Machine-learning estimates, not calculations

{"compound": "NdMg₂(100) (Fd3̄m) on a Si(100) (Fd3̄m) substrate", "method": "estimated r2SCAN+rVV10", "remark": "this method failed a lab check: work of separation", "work per unit area to separate the interface into two free surfaces [J/m2]": 2.71}